| compound | space group | case | method | remark | result |
|---|---|---|---|---|---|
| HfTe2 contact to monolayer GeS | - | - | ML-r2SCAN+rVV10 | - | unrelaxed separation energy per unit area 0.27 J m-2 |
| SbInOsO6 | No. 149 | - | ML-r2SCAN+U | - | incompressibility 188 GPa |
| Mo2N on Ge(110) | - | - | ML-r²SCAN | - | interface energy E_int 1.20 J m-2 |
| Ba5Sc2Al5RhAu2 | No. 25 | - | ML-r²SCAN | - | room-temperature resistivity 109 μΩ cm |
| amorphous Al22Sb8Se58S12 | - | - | ML-r2SCAN+D3 | a learned potential made the glass | formation energy -0.51 eV atom⁻¹ |
| NaTlZrCl6 | P-3m1 | - | ML-r2SCAN+U | - | m_h* 1.25 m_e |
| Mg2Ca3Se5 | No. 119 | cerium dopant on a calcium site | ML-HSE | further charges may be stable | (+1/0) level relative to the valence band maximum 2.81 eV |
| Al0.9375Ga0.0625As0.5P0.5/Al0.3125Ga0.6875As on AlP0.9375Sb0.0625(001) | - | - | ML-HSE06 + spin-orbit coupling | this method failed a lab check | valence band step from Al0.3125Ga0.6875As to Al0.9375Ga0.0625As0.5P0.5 -0.70 eV |
| amorphous 60.2HfO2-13.6La2O3-26.1TiO2 (mol%) | - | - | ML-r2SCAN with HSE06's shift | a learned potential made the glass; this method failed a lab check | predicted Tauc gap energy E_T 4.48 eV |
| (001)-oriented VNbN2 surface | No. 123 | - | ML-RPBE | - | DFT (RPBE) adsorption energy for Cl* -1.44 eV |
| SrO-terminated cubic perovskite-type SrTiO3(001)–Os(0001) interface | - | - | ML-r2SCAN+rVV10 with HSE06 band edges | - | Schottky barrier Φ_n 1.75 eV |
| Ca3SnO(110) (Pm-3m)/Ho2O2Se(0001) (P-3m1) heterostructure | - | - | ML-r2SCAN+rVV10 with HSE06 band edges | 4f levels left out | valence band step from Ho2O2Se to Ca3SnO 3.16 eV |